ML-r2SCAN+rVV10 gives Se2TiO8 in No. 15 an effective mass of electrons of 2.1 m_e.